In0.25Ga0.75As0.25P0.75/GaAsSb (Sb fraction 0.4375) heterostructure grown on GaAs(001) by ML-HSE06 + spin-orbit coupling (remark: this method failed a lab check) → CBO (GaAs0.5625Sb0.4375 − In0.25Ga0.75As0.25P0.75) -0.04 eV
Pm-3m Ti3InN(100) on P42/mnm SnO2(110) by ML-r²SCAN+rVV10 with HSE06 band edges (remark: this method failed a lab check) → electron injection barrier -0.48 eV
ZrCrAl6 (P4/mmm, no. 123), (312)-oriented surface by ML-r2SCAN meta-GGA → vacuum work function 4.16 eV
Cs6HgS4 (P63mc, no. 186) by ML-r²SCAN+rVV10 (remark: without LO-TO splitting) → highest-frequency Γ mode without LO–TO splitting 230 cm⁻¹
Li2CdSi (P63/mmc, no. 194) by ML-r2SCAN meta-GGA → bulk modulus B_0 45.9 GPa
LaMn6GaGe5 (P-6m2, no. 187) by ML-r2SCAN meta-GGA → bulk modulus B_0 84 GPa
Ba3MgRu2O9 (P-3m1) by ML-r²SCAN+U → predicted band-gap energy 1.21 eV
Be3TeSe2 (Cmc21) by ML-r²SCAN+rVV10 → bulk modulus B_0 74 GPa
Ni2AlGe3 (C2221) by ML-r2SCAN meta-GGA → formation energy from the elements -0.25 eV atom⁻¹
YCuTe2 (P3m1), Mg on Y's site by ML-r²SCAN+rVV10 with HSE06 band edges (remark: further charges may be stable) → acceptor level (-1/0) above E_v 0.02 eV
Cr2Se (P4/nmm, no. 129) by ML-r2SCAN meta-GGA → predicted band-gap energy 0.00 eV
AcCl3(10-10) contacted by TaSi2(10-11) by ML-r²SCAN+rVV10 with HSE06 band edges (remark: this method failed a lab check) → electron injection barrier 2.09 eV